Task: estimate the ML-HSE06 result for a-MgO–Ta2O5 (98.5 mol% MgO, 1.5 mol% Ta2O5) (remark: a learned potential made the glass).
Answer: predicted gap with tail states 4.32 eV